Estimated by a model fitted to DFT

ML-DFT-r2SCAN gives diffusion of interstitial Au in HfO2 (hafnium dioxide) in #29 (polar orthorhombic, q=+1) a migration barrier of 1.25 eV.